The following values are all machine-learning estimates of the named functional's results, rather than calculations or measurements. Some random noise has been added.

We consider N-ended TaN(10-12) (tungsten carbide structure) covered first with O at a coverage of 2/3 ML and then with W(110) (remark: not checked against measurements), for which the ML-r2SCAN relaxed work of separation (cost per unit area of detaching the film, with the impurity on the more favourable face) is 1.2 J/m².
In the ML-r2SCAN description of W(110) deposited over Ti at a dose of 6.8e14 cm^-2 on MgO(001) (rock salt structure) (remark: not checked against measurements), the relaxed work of separation (impurity left on the energetically preferred surface) is about 1.0 J/m2.
The work of separation (relaxed separated slabs minus the joined interface, per unit area, with the impurity on its preferred side) for Ta2C(01-11) (anti-CdI2 structure) covered first with B at a coverage of 1.89 ML and then with Sr(111) (remark: not checked against measurements), according to ML-r2SCAN, is 2.6 J/m2.
In ML-r2SCAN, the relaxed work of separation (cost per unit area of detaching the film, with the impurity on the more favourable face) associated with the NiAl(110)/Ni2Si(210) (Co2Si structure) junction incorporating 1.1e15 O atoms per square centimetre (remark: not checked against measurements) is 0.6 J/m2.
For reference, the ML-r2SCAN relaxed work of separation (impurity left on the energetically preferred surface) for Au(001) on Ru-ended RuSi(111) (caesium chloride structure) with 6.8 atoms/nm² of O between them (remark: not checked against measurements) is about 0.65 J/m2.
With ML-r2SCAN+rVV10, the relaxed interfacial work of separation for the Al(111)-on-B-ended TaB2(0001) (aluminium diboride structure) interface carrying C at a dose of 5.2e14 cm^-2 (remark: this method has passed no lab check, and failed one on pairs that react) is 2.0 J/m².
In the case of Nb(110) on NbO(110) (niobium monoxide structure) with Si at a coverage of 1/4 ML trapped beneath the film (remark: not checked against measurements), the film-substrate work of separation (including relaxation, with the impurity remaining on the surface where it is more stable) from ML-r2SCAN is 3.2 J/m².
[ML-r2SCAN] The relaxed work of adhesion for Cr(110) in contact with anti-CdI2-type Ta2C(0001) across an interface containing Cl at 0.19 monolayer coverage (remark: not checked against measurements) is 2.39 J/m2.
For N-ended tungsten carbide-type TaN(0001) coated with Cu(111), with 7.7e14 atoms/cm² of H at the boundary (remark: this method has passed no lab check, and failed one on pairs that react), the work of separation after relaxation at the ML-r2SCAN+rVV10 level of theory is 0.6 J/m2.
For the relaxed separation energy per unit area of the Bi(0001)-on-Ta2Si(101) (CuAl2 structure) interface carrying 7.4e14 atoms/cm² of Mn (remark: this method has passed no lab check, and failed one on pairs that react), ML-r2SCAN+rVV10 yields 2.16 J/m².
ML-r2SCAN | Au(111) in contact with rock salt-type HfN(110) across an interface containing a sheet density of 6.9e14 B atoms per cm² (remark: not checked against measurements) | interfacial work of separation (both surfaces relaxed, impurity retained by the one that binds it more strongly) | 2.2 J/m2
Q: What is the ML-r2SCAN+rVV10 work of separation (relaxed separated slabs minus the joined interface, per unit area, with the impurity on its preferred side) for the Pd(001)/rock salt-type TiN(001) boundary decorated with N at a coverage of 0.78 ML (remark: this method has passed no lab check, and failed one on pairs that react)? A: 0.45 J/m².
The work of adhesion (energy per area to part the interface into relaxed surfaces, leaving the impurity where the energy is lower) obtained with ML-r2SCAN+rVV10 for Ag(111) deposited over 9.7e14 C atoms per square centimetre on rutile-type GeO2(101) (remark: this method failed a lab check: a work of adhesion's change between two substrates) is 0.85 J/m2.
The relaxed separation work obtained with ML-r2SCAN for Ti-ended Ti2AlN(0001) (211 MAX structure) coated with Nb(110), with a sheet density of 3.9e14 S atoms per cm² at the boundary (remark: not checked against measurements) is 2.8 J/m2.
Evaluating the relaxed separation work for the Cd(0001)/tetragonal zirconia-type HfO2(001) boundary decorated with O at an areal density of 5.6 nm^-2 (remark: this method failed a lab check: a work of adhesion's change between two substrates) with ML-r2SCAN+rVV10 gives 1.59 J/m2.
